hexagonal AcBr3(10-11) deposited on orthorhombic LaAsTe(001) by ML-r²SCAN+rVV10 with HSE06 band edges → VBM of AcBr3 relative to LaAsTe -3.01 eV
tetragonal AlInP2(100) [zincblende (110)] deposited on orthorhombic antiperovskite Ba3GeO(010) by ML-r²SCAN+rVV10 with HSE06 band edges → VBM of AlInP2 relative to Ba3GeO -1.18 eV
orthorhombic InS(010) deposited on rhombohedral RbTmO2(0001), fit 2 by ML-r²SCAN+rVV10 with HSE06 band edges (remark: 4f levels left out) → VBM of InS relative to RbTmO2 -1.22 eV
tetragonal Sr2TiO4(001) deposited on aragonite-type NdBO3(011) by ML-r²SCAN+rVV10 with HSE06 band edges (remark: 4f levels left out) → VBM of Sr2TiO4 relative to NdBO3 0.89 eV